Surrogate-model predictions for materials that may not exist.

crystal; symmetry; functional; result
Cs2MoN2Se4S5; Pna21; ML-r²SCAN shifted to the HSE06 gap; predicted offset of the absorption onset above the band gap 0.054 eV
C10H8Cl2I2N2Mn; C2/c; ML-r²SCAN+rVV10; hole DOS effective mass 13.7 m₀
Cs4F12Ga2KLi; R-3m, #166; ML-HSE; electronic dipole polarizability 22.6 Å³ per formula unit
Au9AlIn2; P4/mmm; ML-r²SCAN; elastic tensor component C11 148 GPa